# Surrogate-model predictions for possibly hypothetical materials

KGaTe2 (C2/c) was studied in ML-r2SCAN+rVV10, where its estimated band gap equals 1.55 eV.